Estimates for ideal, clean interfaces

## P63/mcm Hf5Si3(0001) on P-3m1 AgScSe2(10-10)
ML-estimated r2SCAN+rVV10 results
remark: this method failed a lab check: work of separation
ideal work of separation: 2.38 J/m2

## TaNi₂(001)/Ti₅Si₃(101̄0)
ML-estimated r2SCAN+rVV10 results
ideal work of separation: 4.68 J/m2

## Fm-3m Rh2P(111) on P42/mnm MgSb2O6(001)
ML-estimated r2SCAN+rVV10 results
remark: this method failed a lab check: work of separation
ideal work of separation: 2.1 J/m2

## ScPd₃(110)/PbTe(110)
ML-estimated r2SCAN+rVV10 results
remark: this method failed a lab check: work of separation
ideal work of separation: 1.88 J/m2

## YCo₅(0001)/CaMg₂Bi₂(0001)
ML-estimated r2SCAN+rVV10 results
remark: this method failed a lab check: work of separation
ideal work of separation: 2.52 J/m2

## Sn(101)/Rb₂CaH₄(001)
ML-estimated r2SCAN+rVV10 results
remark: this method failed a lab check: work of separation
ideal work of separation: 0.41 J/m2

## LaMg(110)/Ru(101̄1)
ML-estimated r2SCAN+rVV10 results
ideal work of separation: 3.56 J/m2

## Sn(110)/CoGe₂(110)
ML-estimated r2SCAN+rVV10 results
ideal work of separation: 2.01 J/m2

## TaO₂(110)/Ta₄N₅(001)
ML-estimated r2SCAN+rVV10 results
ideal work of separation: 1.63 J/m2

## Ag(110)/PbTe(111)
ML-estimated r2SCAN+rVV10 results
remark: this method failed a lab check: work of separation
ideal work of separation: 0.89 J/m2

## P4/nmm HfSiS(001) on I4/mcm Nb5Si3(110)
ML-estimated r2SCAN+rVV10 results
ideal work of separation: 2.19 J/m2

## Fm-3m Co2MnSi(111) on Fm-3m Rb2PbCl6(110)
ML-estimated r2SCAN+rVV10 results
remark: this method failed a lab check: work of separation
ideal work of separation: 1.88 J/m2

## Ta₂Se(001)/Cu₁₅Si₄(100)
ML-estimated r2SCAN+rVV10 results
ideal work of separation: 0.79 J/m2

## Imm2 Cu2SnTe3(101) on Pm-3n Nb3Au(111)
ML-estimated r2SCAN+rVV10 results
ideal work of separation: 2.87 J/m2

## Ga(111)/PdF₄(110)
ML-estimated r2SCAN+rVV10 results
remark: this method failed a lab check: work of separation
ideal work of separation: 4.22 J/m2

## CrB(111)/RhTe(101̄1)
ML-estimated r2SCAN+rVV10 results
ideal work of separation: 2.63 J/m2

## Pmn21 Ag3PS4(100) on P63mc CdS(10-10)
ML-estimated r2SCAN+rVV10 results
ideal work of separation: 0.71 J/m2

## Im-3m Nb(111) on Fm-3m CaO(100)
ML-estimated r2SCAN+rVV10 results
remark: this method failed a lab check: work of separation
ideal work of separation: 1.34 J/m2

## YPd₃(111)/TeO₃(0001)
ML-estimated r2SCAN+rVV10 results
remark: this method failed a lab check: work of separation
ideal work of separation: 3.75 J/m2

## As(0001)/monoclinic BiVO₄(111̄)
ML-estimated r2SCAN+rVV10 results
remark: this method failed a lab check: work of separation
ideal work of separation: 0.32 J/m2

## MgF₂(101)/AgGaSe₂(101)
ML-estimated r2SCAN+rVV10 results
ideal work of separation: 0.28 J/m2

## Ag(001) on top of Y-terminated YB₂(112̄1) (aluminium diboride structure)
ML-estimated r2SCAN+rVV10 results
remark: this method has passed no lab check, and failed one on pairs that react
ideal work of separation: 1.93 J/m2

## CoGa(111)/ZrSi₂(001)
ML-estimated r2SCAN+rVV10 results
ideal work of separation: 4.14 J/m2

## Nb₄O₅(201)/HgF₂(111)
ML-estimated r2SCAN+rVV10 results
remark: this method failed a lab check: work of separation
ideal work of separation: 3.15 J/m2